H₂CrN₃ (space group Immm) | ML-r2SCAN shifted to the HSE06 gap | lowest photon energy with direct absorption coefficient α_dir ≥ 10 μm⁻¹ 1.98 eV
Ba₃CuF₈ (space group I4/mmm) | ML-r2SCAN | phonon contribution to the Helmholtz free energy (T = 100 K) 33.1 meV/atom